Crystal	Symmetry	Method	Result
Na2Nd2IrO7	R-3c	ML-r2SCAN and HSE06	optical dielectric constant 4.68
Si(111) contacted by LaPt5	-	ML-r2SCAN	interface energy E_int -0.90 J/m2